ScP on H-terminated diamond(111) by ML-r2SCAN with HSE06 band edges (remark: this method failed a lab check) → Schottky barrier to the conduction band 4.3 eV